Surrogate-model predictions for known or invented materials.

## Bi3Ba3SbSi2O14 (P321, trigonal)
ML-r²SCAN results
optical permittivity ε_opt: 3.81